Estimates, from a fitted model

Each compound, then its ML-estimated highest zone-centre phonon frequency [wavenumbers]
Fe5O5Br: 641
SrFe6Pd: 307
ZrNiAu: 223
BOBr (Pmmn): 1636
Ba3GdRhO6: 576
TiCuCO5: 1576
Hf0.99Zr0.01SiO4: 1018
MgGeAs2: 313
CsLiMoS4 (F-43m): 546
Ca2CoSO6: 1092
NdSb0.95TeAs0.05: 177
Cs2TeC2: 1468
Y0.9La0.1H1.92: 1132
Cs2MoBr6: 251
MgPb2SeO6: 867
TiFeY0.7Eu0.3CaO6: 749
Ca(NaO)2: 388
Li12Ru3Pb4: 414
GdIn4Fe3O12: 683
CrRuSb: 271
CITa: 860
CuSe2Br: 220
KAg2S2: 271
CaMg3Ti4Te12: 288
CsSb2: 180
SrY2CuO5: 689
InP0.8Sb0.2: 319
TlReSe4: 300
InCl3: 309
Mg2As2Se7 (C2/m): 332
Cs2KScF6: 493
In3Cu9H19Cl8O19: 2805